Estimated by a model fitted to DFT

surrogate r2SCAN+rVV10 run on orthorhombic TaNi3 (100) on cubic AuZn (111) finished: work of separation = 3.21 J/m²
surrogate r2SCAN+rVV10 run on V (110) in contact with MnP-structured PtSi (111) (remark: this method has passed no lab check, and failed one on pairs that react) finished: work of separation = 4.25 J/m²
surrogate r2SCAN+rVV10 run on Hf(0001) on TiAl-ended Ti3AlC(111) (antiperovskite structure) (remark: this method has passed no lab check, and failed one on pairs that react) finished: work of separation = 3.88 J/m²
surrogate r2SCAN+rVV10 run on tetragonal Mo2B (101) on tetragonal Pd4Se (110) finished: work of separation = 4.68 J/m²
surrogate r2SCAN+rVV10 run on cubic Ge (111) on cubic CaO (100) finished: work of separation = 0.8 J/m²
surrogate r2SCAN+rVV10 run on face-centered cubic Ag (110) on hexagonal NiSb (0001) finished: work of separation = 2.34 J/m²
surrogate r2SCAN+rVV10 run on L12 VIr3 (111) on cubic BN (111)B (remark: this method failed a lab check: work of separation) finished: work of separation = 3.14 J/m²
surrogate r2SCAN+rVV10 run on tetragonal CuAlSe2 (110) on hexagonal LiO (11-20) finished: work of separation = 0.9 J/m²
surrogate r2SCAN+rVV10 run on Pt(111) on PtSi(011) (MnP structure) (remark: this method has passed no lab check, and failed one on pairs that react) finished: work of separation = 3.56 J/m²
surrogate r2SCAN+rVV10 run on hexagonal Ti2InN (0001) on orthorhombic Pd3B (010) finished: work of separation = 4.41 J/m²
surrogate r2SCAN+rVV10 run on Ca (111) in contact with rock salt-structured NaCl (001) (remark: this method failed a lab check: a work of adhesion's change between two substrates) finished: work of separation = 0.23 J/m²
surrogate r2SCAN+rVV10 run on B20 PdGa (110) on Cu3Au-type PaIr3 (110) finished: work of separation = 4.24 J/m²